# Neural-network predictions for known or invented materials (not calculations)

Calculations on LaRh(010) on top of monoclinic Ga2O3(100) with ML-r2SCAN+rVV10 with HSE06 band edges (remark: this method failed a lab check) yield a Schottky barrier to the conduction band of 0.0 eV. Calculations on Ni4Ru3Ir4 (Immm) with ML-DFT-r2SCAN yield a plasma frequency of 4.8 eV. Calculations on cubic LiGaRh4O8 (#216) with ML-DFT-r2SCAN yield a predicted VBM–CBM gap of 1.3 eV. With ML-DFT-r2SCAN, we obtain for Y18Zr20C5N35 (P4mm) a rigidity modulus of 144 GPa. Calculations on the (10-10) face of rhombohedral Y4SiC5 (#155) with an ML model of the study of adsorption in HSE06+D4 (starting from r2SCAN's structures) yield an adsorption energy E_ads of OH calculated using HSE06 with the D4 dispersion correction of -2.5 eV. Calculations on hexagonal InFeO3 (#194) with ML-DFT-r2SCAN yield a static dielectric constant of 16. With ML-DFT-r2SCAN, we obtain for cubic MnZn3 (#221) a plasma frequency of 5.0 eV. Calculations on the junction between β-Al0.25In0.25Ga1.5O3 and β-AlGaO3 on a (010) β-Al0.75In0.25GaO3 substrate with an ML model of a dielectric-dependent hybrid + SOC (remark: this method failed a lab check) yield a conduction band lineup (β-AlGaO3 measured from β-Al0.25In0.25Ga1.5O3) of 1.1 eV. With ML-r2SCAN+rVV10, we obtain for 1L-SnS contacted by ZrC(100) an unrelaxed work of separation W_sep of 0.9 J/m2. Calculations on hexagonal CdSe(10-10) deposited on AlN(10-10) with ML-r2SCAN+rVV10 (remark: this method failed a lab check) yield a separation work of 1.0 J/m2. Calculations on C2/m Al2O3(100) on R-3c NaNO3(10-14) with ML-r2SCAN+rVV10 with HSE06 band edges yield a valence band lineup (Al2O3 measured from NaNO3) of 0.8 eV. Calculations on monoclinic La8Co3Zn2 (#10) with ML-DFT-r2SCAN yield a plasma frequency of 2.0 eV. With ML-DFT-r2SCAN, we obtain for tetragonal CuAu5As (#123) a predicted VBM–CBM gap of 0.0 eV. With ML-r2SCAN+rVV10, we obtain for (CaO)0.675(Al2O3)0.325 glass (remark: a learned potential made the glass) a Young's modulus of 89 GPa. Calculations on the (103) surface of Sr3AlSn2 (Pnma) with ML-DFT-r2SCAN yield a work function Φ of 2.9 eV. With ML-r2SCAN+rVV10, we obtain for Os(0001) on ZnO(11−20) (wurtzite structure) (remark: this method failed a lab check) an ideal work of separation (W_sep) of 1.8 J/m2.